Cu$_{3}$HgO$_{4}$ [P$\bar{1}$], (001) surface, from the bulk band edges / ML-HSE06 / ionization potential: 5.80 eV
C7H8O5 [C2], (110) surface, from the bulk band edges / ML-HSE06 / ionization potential: 6.98 eV
Na2Ba3V2O7Cl4 [C2/m] / ML-r2SCAN / formation energy: -2.83 eV per atom
KPuO2 [R-3m] / ML-r2SCAN+U / shear modulus: 41.2 GPa
Y$_{3}$SbO$_{7}$ [Cmcm], (011) surface / ML-r2SCAN / ionization potential: 6.22 eV
CeHf$_{3}$O$_{8}$ [P1] / ML-r2SCAN, quasi-harmonic to first order / mean linear thermal expansion at 300 K by r2SCAN: 7.6 10⁻⁶/K
ZrRh3 [Pm-3m], (211) surface / ML-r2SCAN+rVV10 / work function: 4.32 eV
InAs$_{0.3125}$P$_{0.6875}$–In$_{0.5625}$Al$_{0.4375}$As$_{0.75}$Sb$_{0.25}$ heterointerface on InP(001) / ML-HSE06 + spin-orbit coupling (remark: this method failed a lab check) / electron barrier from the first layer into the second: 0.35 eV
a-HfO$_{2}$/LaSn interface, with 7 interfacial O atoms per nm² / ML-r2SCAN (remark: a learned potential made the glass) / unrelaxed work of separation: 3.19 J/m²
ScSbTe$_{3}$ [R3m] / ML-r2SCAN+rVV10 / predicted band gap: 0.82 eV
Y3Mg50Zr [P3m1] / ML-r2SCAN / formation energy: 0.00 eV per atom
ErYSeO$_{6}$ [P312], (2$\bar{1}$$\bar{1}$3) surface, from the bulk band edges / ML-HSE06 (remark: 4f levels left out) / ionization potential: 8.02 eV
ScNi$_{2}$Ga/silicon (111) Schottky junction / ML-r2SCAN / interface energy: -0.31 J/m²
TlZrTe$_{2}$ [P$\bar{3}$m1] / ML-r2SCAN / bulk modulus: 38.8 GPa
bismuth dioxide (100) deposited on AlInN$_{2}$ (110) [wurtzite (10-10)], lattice match 2 / ML-r2SCAN+rVV10 with HSE06 band edges / valence offset (film less substrate): -1.01 eV
radium difluoride [C2/c] / ML-r2SCAN / hole mass: 6.5 m_e